compound, symmetry, system, theory, remark, result
hexagonal Rb₅Te₃O₁₂, P6̄2m, -, ML-r²SCAN, -, formation energy from the elements -1.4 eV atom⁻¹
orthorhombic Sn₄Ag₃Mg₃La₇, Aea2, -, ML-r²SCAN, -, shear elastic modulus 26 GPa
glassy (Al₂O₃)₀.₅₈₇(SrO)₀.₂₇(SiO₂)₀.₁₄₃, -, -, an ML model of a learned potential, -, density ρ 3.1 g/cm^3
tetragonal Co₂Fe₄PoGe₂(110) slab, P4/mmm, -, ML-r²SCAN, -, E_vac − EF 4.3 eV
rhombohedral Zn, R3̄m, titanium dissolved at low concentration, ML-r2SCAN+rVV10, -, solution energy E_sol (elemental solute reference) -0.1 eV
Y11Ta5O28, C2/m, "(101) surface, from the bulk band edges", ML-r²SCAN, -, ionization potential (IP) 3.1 eV
monoclinic CoAgS₂, P2₁/m, "neutral silver vacancy, Ag-rich growth conditions", ML-r²SCAN, -, formation energy E_f 0.7 eV
Rh₂P deposited on GaAs(001), -, -, ML-r²SCAN, -, interfacial energy γ 1.1 J/m2
tetragonal AgCaSrF₅, P4/mmm, -, ML-r²SCAN, -, ion-clamped dielectric constant (r²SCAN) 2.4
tetragonal SrC₃Pt, I4mm, -, ML-r2SCAN+rVV10, -, plasma frequency ωp 3.0 eV
SrLaAlTiO6, Pmn21, -, ML-r²SCAN, -, average electron effective mass 1.9 m_e
Bi₃Ta on top of ZrO₂, -, -, ML-r²SCAN, a learned potential made the glass; this method failed a lab check, effective work function of the metal on the dielectric 4.4 eV